Formula	Space group	Functional	Elastic stiffness C13 [GPa]
FrCsTeS3	Pnc2	ML-DFT-r2SCAN	9